A fitted model's guesses for materials that may not exist (not calculations).

Ge10H11N3O (Cc) by ML-r2SCAN+rVV10 shifted to the HSE06 gap -> ideal solar cell efficiency for a 0.5 μm thick absorber with direct absorption only 7.2 %
Co2(OH)3Br (C2/m) by ML-r2SCAN+U shifted to the HSE06 gap -> ideal solar cell efficiency for a 0.5 μm thick absorber with direct absorption only 0.0 %
LuLaTeO6 (P-31c) by ML-r2SCAN+U shifted to the HSE06 gap -> ideal solar cell efficiency for a 0.5 μm thick absorber with direct absorption only 0.0 %
Cs4K2CaGe2O8 (P42/mnm) by ML-r2SCAN shifted to the HSE06 gap -> ideal solar cell efficiency for a 0.5 μm thick absorber with direct absorption only 0.0 %
Rb4K2CuSi2O8 (P42/mnm) by ML-r2SCAN shifted to the HSE06 gap -> ideal solar cell efficiency for a 0.5 μm thick absorber with direct absorption only 0.0 %
Na5Sr5BiSb3P (Cc) by ML-r2SCAN+rVV10 shifted to the HSE06 gap -> ideal solar cell efficiency for a 0.5 μm thick absorber with direct absorption only 27.1 %
ordered CaTe0.5Se0.5 (R-3m) by ML-r2SCAN+rVV10 shifted to the HSE06 gap -> ideal solar cell efficiency for a 0.5 μm thick absorber with direct absorption only 1.3 %
C4H4Mo2N2O6 (Pbca) by ML-r2SCAN+rVV10 shifted to the HSE06 gap -> ideal solar cell efficiency for a 0.5 μm thick absorber with direct absorption only 6.1 %